At the ML-DFT-r2SCAN level, As1 Ir1 Mo1 Ni1 Pd2 Pt2 [Cmcm] shows an unscreened plasma frequency of 3.4 eV. According to ML-r2SCAN+rVV10, from the Fermi surface, Bi8 S13 Ta3 [I213] has a mean plasma frequency of 1.8 eV. According to ML-DFT-r2SCAN, As1 Sc6 Se2 Te3 [C2/m] has an unscreened plasma frequency of 2.8 eV. At the ML-DFT-r2SCAN level, B1 Ga1 Pd1 Si2 [Amm2] shows an unscreened plasma frequency of 4.5 eV. At the ML-DFT-r2SCAN level, Cd3 Ho2 Pt2 [Cmmm] shows an unscreened plasma frequency of 4.6 eV. According to ML-DFT-r2SCAN, MnNiPt6 [C2/m] has an unscreened plasma frequency of 3.9 eV. At the ML-DFT-r2SCAN level, Cr1 Ge3 Sm1 [P4/mmm] shows an unscreened plasma frequency of 2.7 eV. At the ML-r2SCAN+rVV10 level, Cu1 In2 S2 Te2 [C2] shows an unscreened plasma frequency of 2.3 eV. At the ML-DFT-r2SCAN level, In5 Ir6 Mn1 [C2] shows an unscreened plasma frequency of 3.4 eV. According to ML-DFT-r2SCAN, Fe2 Ir7 Ru3 [Fmmm] has an unscreened plasma frequency of 3.9 eV. According to ML-DFT-r2SCAN, Ca1 In4 Ru2 Y1 [Amm2] has an unscreened plasma frequency of 3.5 eV. According to ML-r2SCAN+rVV10, Am1 S3 Tl3 [P21/m] has an unscreened plasma frequency of 1.0 eV. According to ML-DFT-r2SCAN, C2 Ge2 La1 [I4/mmm] has an unscreened plasma frequency of 4.9 eV. According to ML-DFT-r2SCAN, Nb2Ni9Cu [P4/mmm] has an unscreened plasma frequency of 2.4 eV. According to ML-DFT-r2SCAN, Mn2 Si2 Th1 [I4/mmm] has an unscreened plasma frequency of 2.0 eV. According to ML-DFT-r2SCAN, Al1 Fe1 Ni2 [I4/mmm] has an unscreened plasma frequency of 6.3 eV. According to ML-DFT-r2SCAN, Al4 C2 Si1 [R-3m] has an unscreened plasma frequency of 3.8 eV. At the ML-DFT-r2SCAN level, Ag1 Co3 N1 [Pm-3m] shows an unscreened plasma frequency of 3.2 eV. At the ML-DFT-r2SCAN level, LaZn2GeP [I4mm] shows an unscreened plasma frequency of 3.1 eV. According to ML-DFT-r2SCAN, As1 Pt1 Sc2 [P21/m] has an unscreened plasma frequency of 3.2 eV. At the ML-DFT-r2SCAN level, B1 Bi6 Ti10 [P-31m] shows an unscreened plasma frequency of 1.8 eV. At the ML-DFT-r2SCAN level, SrLa3Al4IrAu5 [C222] shows an unscreened plasma frequency of 3.3 eV. At the ML-r2SCAN+U level, Co1 Fe2 O6 [Cmmm] shows an unscreened plasma frequency of 1.8 eV. At the ML-DFT-r2SCAN level, Ir1 O6 Ra2 Th1 [Fm-3m] shows an unscreened plasma frequency of 1.5 eV. At the ML-DFT-r2SCAN level, Mo1 Nb4 Ni5 [P63/mmc] shows an unscreened plasma frequency of 3.3 eV. At the ML-DFT-r2SCAN level, Ca2Cu2Al3 [C2/m] shows an unscreened plasma frequency of 4.6 eV. According to ML-r2SCAN+rVV10, As3 Cu4 Se1 Sn1 Te3 [P4/nmm] has an unscreened plasma frequency of 3.7 eV. According to ML-DFT-r2SCAN, Ga4 Rh1 Ti1 [C2/c] has an unscreened plasma frequency of 3.1 eV. According to ML-DFT-r2SCAN, Ta12MnFe4Mo7 [I-42m] has an unscreened plasma frequency of 3.1 eV. At the ML-DFT-r2SCAN level, Bi1 Sc4 Se1 Te2 [P2/m] shows an unscreened plasma frequency of 3.2 eV. According to ML-DFT-r2SCAN, LaHf3Mg14ZrZn3 [Cm] has an unscreened plasma frequency of 2.5 eV. According to ML-DFT-r2SCAN, Ni2 Pt9 Rh1 [P4/mmm] has an unscreened plasma frequency of 5.6 eV.